Properties predicted by machine learning for possibly hypothetical materials (not simulated directly):

glassy SiO2–SrO–Ta2O5 (60.8 mol% SiO2, 36.1 mol% SrO, 3.1 mol% Ta2O5)
functional: ML-DFT-r2SCAN
remark: a learned potential made the glass
formation energy E_f: -3.08 eV atom⁻¹

Sc4Pd2In5 (P2/m), (100) surface
functional: ML-RPBE
RPBE-calculated hydrogen adsorption energy ΔE_H*: -0.36 eV

Bi2S3 (Pnma), interstitial H
functional: an ML model of the study of a defect (r²SCAN+rVV10, against HSE06's band edges)
remark: further charges may be stable
mid-gap defect formation energy in the most favourable chemical-potential limit: 0.47 eV

monoclinic Ca3Ga2Sb4 (#15)
functional: ML-r²SCAN+rVV10
formation energy per atom: -0.79 eV atom⁻¹

glassy ZnO–HfO2–ZrO2–In2O3 (57.4 mol% ZnO, 31.8 mol% HfO2, 8.2 mol% ZrO2, 2.6 mol% In2O3)
functional: ML-r²SCAN+rVV10
remark: a learned potential made the glass
ΔEf: -2.58 eV atom⁻¹

orthorhombic KNaSb3 (#69)
functional: ML-DFT-HSE06
predicted energy gap: 0.00 eV

monolayer TiS3 on Pt(100)
functional: ML-r²SCAN+rVV10
unrelaxed work of adhesion: 2.16 J/m^2

trigonal CaHfTeO6 (#149), (2-1-12) surface plane
functional: ML-DFT-r2SCAN
surface energy σ: 1.09 J/m^2